Estimates, from a fitted model

For each compound: ML-estimated shear modulus [GPa]; ML-estimated atomic volume [Å³]; ML-estimated highest optical mode frequency [cm⁻¹]; ML-estimated Debye temperature [kelvins]; ML-estimated bulk modulus B [GPa]
In2W4Se11: 21.8, 22.9, 300, 182, 40.0
GdMn2Cr: 46.2, 17.18, 280, 301, 73
Ce6Na8TiO15: 46.7, 14.28, 580, 410, 89
CTaO3: 58, 12.25, 1500, 406, 101
Mn7Bi2Se3O26: 42.2, 12.46, 890, 376, 87
Mg2Ge0.0237Si0.7663Sn0.2Sb0.01: 44.0, 22.2, 290, 504, 52
Ir0.73Ni0.27 [Fm-3m, no. 225]: 165, 13.42, 220, 392, 307
PbC: 52, 18.47, 560, 251, 92